Rough figures, taken from calculations and perturbed at random.

Approximate r2SCAN+rVV10 puts the ideal work of separation for the cubic V3Ge (100)/rock-salt cadmium oxide (100) interface (remark: this method failed a lab check: work of separation) at 2.79 J/m².
For the valence band offset ΔE_v (positive if lower in the substrate) of rhombohedral magnesium titanate (0001) on monoclinic magnesium metagermanate (110), approximate r2SCAN+rVV10 with HSE06 band edges yields -0.06 eV.
Our approximate r2SCAN+rVV10 estimate of the unrelaxed W_sep for monolayer platinum diselenide contacted by copper (100) is about 1.07 J/m².
The predicted valence band offset ΔE_v (positive if lower in the top layer) for PbFI/MoSTe bilayer (remark: this method failed a lab check: barrier for holes), using approximate r2SCAN+rVV10 with HSE06 band edges, is 1.9 eV.
We report the approximate r2SCAN+rVV10 with HSE06 band edges valence band offset ΔE_v (positive if lower in the top layer) for platinum ditelluride/PtSeTe bilayer (remark: this method failed a lab check: barrier for holes) as 0.03 eV.
We report the approximate HSE transition level ε(0/+) measured from the VBM for an oxygen divacancy in cubic Sc2O3 (Ia-3) as 4.63 eV.
Applied to the interface of Si0.75Ge0.25 on Si(001) (remark: the alloy is an ordered stand-in), approximate r²SCAN gives the valence band offset ΔE_v (positive if lower in Si) as about 0.10 eV.
For a system consisting of a pair made of a zirconium-on-indium substitution and a nitrogen-on-oxygen substitution in c-In2O3, the approximate HSE metastable transition level ε(0/+) measured down from the CBM is 1.19 eV.
We report the approximate r²SCAN ΔE relative to the closest pair (lowest found, q = +3, d = 4.35 Å) for F on C's site next to a vacancy of C in 4H-SiC (P63mc) as about 1.25 eV.
